NaSbAs2S6 (Fddd)
functional: ML-r²SCAN+rVV10
K$_0$: 20.3 GPa

GeP4Te4 (P-3m1)
functional: ML-r²SCAN+D4
K$_0$: 34.7 GPa